crystal	symmetry	functional	piezoelectric voltage constant g_33 maximized over crystal orientation [mV m/N]
FeTiAsO6	P42nm, tetragonal	ML-r2SCAN+U and HSE06	8
cesium carbonate	P21, monoclinic	ML-r2SCAN	69
Zn3ScAlO6	R3m, rhombohedral	ML-r2SCAN	15
FeGeAsO6	P42nm	ML-r2SCAN+U and HSE06	2
Al4Sb3As	I-42m	ML-r2SCAN+rVV10 and r2SCAN	11
TaV3O8	Cm, monoclinic	ML-r2SCAN+U and HSE06	31
Sc3Y5Te12	P1	ML-r2SCAN	27
Ba6Mn5Tl6V2O25	Pc, monoclinic	ML-r2SCAN+U and HSE06	29
Ba2InSbS5	Cmc21, orthorhombic	ML-r2SCAN+rVV10 and r2SCAN	46
YCaO2F	P4mm, tetragonal	ML-r2SCAN	142
aluminum antimonide	-	ML-r2SCAN	12
Os4ZnAl6Si	P2	ML-r2SCAN	7
GeOSe	P213, cubic	ML-r2SCAN	48
Cu2CdGeSe2Te2	Fmm2, orthorhombic	ML-r2SCAN	12
Al9ScO12(BO3)2	P1, triclinic	ML-r2SCAN+U and HSE06	34
TaAlZn2PtN2O13	R3, rhombohedral	ML-r2SCAN	62
Ag3Te2Ge3P6	Cc, monoclinic	ML-r2SCAN	15
InAlSeS	P3m1, trigonal	ML-r2SCAN+rVV10 and r2SCAN	104
Ba4Ga4GeSe12	P-421c, tetragonal	ML-r2SCAN+rVV10 and r2SCAN	33
KLiSiO3	Pmn21	ML-r2SCAN	73
GeZr3O8	P1	ML-r2SCAN	63
PdMnF4	Cmc21	ML-PBEsol+U	114
Si3P4	P-43m	ML-r2SCAN+rVV10 and r2SCAN	14
Gd3Sb5O12	I-43m, cubic	ML-r2SCAN	21